Estimates for ideal, clean interfaces

orthorhombic Ir3Si4 (100) on cubic Ir (111) / estimated r²SCAN+rVV10 / separation work 4.18 J/m²
cubic Pd (110) on hexagonal Cd (0001) / estimated r²SCAN+rVV10 / separation work 3.23 J/m²
tetragonal TiAl (110) on rhombohedral RbLuS2 (0001) / estimated r²SCAN+rVV10 (remark: this method failed a lab check: work of separation) / separation work 0.29 J/m²
hexagonal Nb3S4 (11-20) on hexagonal Ru (10-10) / estimated r²SCAN+rVV10 / separation work 2.51 J/m²
I41md NbP(101) on Fm-3m ScSe(100) / estimated r²SCAN+rVV10 / separation work 2.12 J/m²
orthorhombic YGe (010) on tetragonal Pt2Si (101) / estimated r²SCAN+rVV10 / separation work 2.64 J/m²
P21/m Pt6Si5(001) on P63/mmc Ti2AlN(10-10) / estimated r²SCAN+rVV10 / separation work 2.76 J/m²
Pm-3m LaCd(100) on I-42m Ag2ZnSnS4(110) / estimated r²SCAN+rVV10 (remark: this method failed a lab check: work of separation) / separation work 3.15 J/m²
Cu3Au (111)/fluorite-type NiSi2 (111) stack / estimated r²SCAN+rVV10 (remark: this method has passed no lab check, and failed one on pairs that react) / ideal work of separation (W_sep) 2.59 J/m²
cubic PbSe (100) on orthorhombic ThS2 (100) / estimated r²SCAN+rVV10 / separation work 0.34 J/m²
C2/c Cu6Sn5(100) on I4/m Ti5Te4(110) / estimated r²SCAN+rVV10 / separation work 0.89 J/m²
orthorhombic Cr3C (010) on monoclinic HfO2 (10-1) / estimated r²SCAN+rVV10 (remark: this method failed a lab check: work of separation) / separation work 2.7 J/m²
I41/amd Sn(100) on Pm-3m LuPd(110) / estimated r²SCAN+rVV10 / separation work 2 J/m²
orthorhombic AuSn4 (001) on hexagonal InGaO3 (0001) / estimated r²SCAN+rVV10 (remark: this method failed a lab check: work of separation) / separation work 0.91 J/m²
Cmcm SrSn(010) on C2/m TaAs2(20-1) / estimated r²SCAN+rVV10 / separation work 1.34 J/m²
orthorhombic FeB (001) on monoclinic Ca3WO6 (001) / estimated r²SCAN+rVV10 (remark: this method failed a lab check: work of separation) / separation work 1.79 J/m²